Learned estimates of DFT results

[ML-r2SCAN] Mo3Ga on a BP(110) substrate: interface energy = 1.97 J/m²